ML-r2SCAN with HSE06 band edges gives a missing Pb atom (VPb) in O4 Pb1 Ti1 (Cm) (remark: further charges may be stable) an ε(0/−) − E$_{v}$ of 1.37 eV.
ML-r²SCAN gives Hf1 Mg14 Zn1 (P-6m2) a plasma frequency of 4.12 eV.
ML-r2SCAN+rVV10 predicts that non-crystalline Ge$_{0.51}$Ta$_{0.49}$O$_{2.24}$ (remark: a learned potential made the glass) has a mass density (ρ) of 5.73 g/cm^3.
ML-r²SCAN predicts that Cu2 La4 Sc2 Tl1 (P-1) has a plasma frequency of 1.75 eV.
ML-r2SCAN+rVV10 with HSE06 band edges gives cubic NaCl(100)/rhombohedral Sb$_{2}$Te$_{2}$Se(0001) a VBO (NaCl − Sb$_{2}$Te$_{2}$Se) of -2.86 eV.
ML-HSE06 gives Al2 Se2 Sr1 Te2(011) (Cccm) (from the bulk band edges) an IP of 6.26 eV.
ML-r2SCAN+rVV10 predicts that Ag2 S3 Se1 Sn1 Zn1 (P1) (remark: without LO-TO splitting) has a top zone-centre optical mode of 341 1/cm.
ML-r2SCAN+rVV10 with HSE06 band edges predicts that a monoclinic Co$_{2}$Al$_{9}$(001)/cubic GeTe(100) Schottky contact (remark: this method failed a lab check) has a barrier height Φ$_{Bn}$ of 0.41 eV.
ML-r²SCAN predicts that Ca3 Ga3 Ge1 Pd6 Pt1 (Cmmm) has an E$_{form}$ of -0.79 eV atom⁻¹.
ML-HSE06 gives a Li dopant on a Ca site (LiCa) in B1 Ca3 O3 P1 (P6$_{3}$/mmc) (remark: further charges may be stable) an ε(+/0) − E$_{v}$ of 0.24 eV.
ML-r2SCAN+rVV10 with HSE06 band edges predicts that BaO-terminated cubic perovskite-structured BaZrO$_{3}$(001) with a Bi(0001) overlayer has a barrier height Φ$_{Bn}$ of 2.84 eV.
ML-r2SCAN+rVV10 predicts that Cs4 S1 Te1(001) (I-4m2) has an IP of 2.73 eV.